Predictions of a model fitted to DFT (not first-principles results)

crystal  space group  system  theory  remark  donor level (+/0) above Ev [eV]
BiPS4  Ibca  La on Bi's site  ML-DD-RSH-CAM  further charges may be stable  0.4
cubic calcium sulfide (CaS)  Fm-3m  S_i center  ML-DD-RSH-CAM  further charges may be stable  0.7
YNbO4  I41/a  W on Nb's site  ML-DD-RSH-CAM  further charges may be stable  4.6
tetragonal Ag2BeS4Si  I-42m  Si_Ag center  ML-r2SCAN with HSE06 band edges  further charges may be stable  1.8